Estimates for ideal, clean interfaces

Calculations on a film of Ag2F (01-11) on ZnCl2 (100) with estimated r2SCAN+rVV10 (remark: this method failed a lab check: work of separation) yield a separation work of 0.85 J m⁻².
Calculations on a film of RuO2 (110) on NaF (100) with estimated r2SCAN+rVV10 (remark: this method failed a lab check: work of separation) yield a separation work of 0.67 J m⁻².
Calculations on a film of Sc2C (10-10) on HoHg (111) with estimated r2SCAN+rVV10 yield a separation work of 2.27 J m⁻².
With estimated r2SCAN+rVV10, we obtain for a film of PrB6 (111) on Co2MnSn (100) a separation work of 3.24 J m⁻².
Calculations on a film of Ca (100) on VB (001) with estimated r2SCAN+rVV10 yield a separation work of 2.32 J m⁻².
Calculations on a film of WC (11-20) on BiO2 (100) with estimated r2SCAN+rVV10 (remark: this method failed a lab check: work of separation) yield a separation work of 3.85 J m⁻².
Calculations on a film of VH2 (111) on CuGaS2 (101) with estimated r2SCAN+rVV10 (remark: this method failed a lab check: work of separation) yield a separation work of 0.98 J m⁻².
Calculations on a film of BaMoO3 (100) on bcc W (100) with estimated r2SCAN+rVV10 yield a separation work of 3.61 J m⁻².
Calculations on a film of Nb3Sn (100) on Cr (110) with estimated r2SCAN+rVV10 yield a separation work of 3.42 J m⁻².
Calculations on a film of ScNi2 (100) on FeSi (100) with estimated r2SCAN+rVV10 (remark: this method failed a lab check: work of separation) yield a separation work of 3.82 J m⁻².
Calculations on F-43m BP(110) on P21/c Ca3WO6(10-1) with estimated r2SCAN+rVV10 yield a separation work of 1.75 J m⁻².
Calculations on a film of Tc (0001) on RuO2 (101) with estimated r2SCAN+rVV10 yield a separation work of 3.59 J m⁻².
Calculations on a film of Hf2Ge (211) on Cs2O (0001) with estimated r2SCAN+rVV10 (remark: this method failed a lab check: work of separation) yield a separation work of 0.53 J m⁻².
With estimated r2SCAN+rVV10, we obtain for a film of Zr5Te6 (11-20) on Pt2Ge3 (201) a separation work of 1.92 J m⁻².
Calculations on a film of TiAlN2 (110) [rock salt (100)] on TaMoN (001) with estimated r2SCAN+rVV10 yield a separation work of 1.27 J m⁻².
With estimated r2SCAN+rVV10, we obtain for a film of tetragonal HfO2 (001) on CdAs2O6 (10-10) a separation work of 1.47 J m⁻².
Calculations on a film of K2S (110) on CaF2 (110) with estimated r2SCAN+rVV10 yield a separation work of 0.83 J m⁻².
With estimated r2SCAN+rVV10, we obtain for a film of Co3O4 (110) on Cu3NbSe4 (110) a separation work of 1.4 J m⁻².
With estimated r2SCAN+rVV10, we obtain for P-6m2 LiPd(10-10) on Pnma Ca2Ge(100) (remark: this method failed a lab check: work of separation) a separation work of 1.73 J m⁻².
Calculations on Tl(0001) on TiSi-ended Ti5Si3(0001) (Mn5Si3 structure) with estimated r2SCAN+rVV10 (remark: this method has passed no lab check, and failed one on pairs that react) yield an ideal work of separation (W_sep) of 1.42 J m⁻².
Calculations on a film of Na (100) on Mo5Si3 (100) with estimated r2SCAN+rVV10 yield a separation work of 1.5 J m⁻².
Calculations on a film of Cr2AlC (0001) on SrMg2As2 (10-11) with estimated r2SCAN+rVV10 (remark: this method failed a lab check: work of separation) yield a separation work of 1.83 J m⁻².
With estimated r2SCAN+rVV10, we obtain for Pnma Ir2Si(100) on Pm-3m TiIr3(100) a separation work of 5.99 J m⁻².
With estimated r2SCAN+rVV10, we obtain for a film of Ag3AsS4 (010) on PbTi3O7 (001) a separation work of 0.61 J m⁻².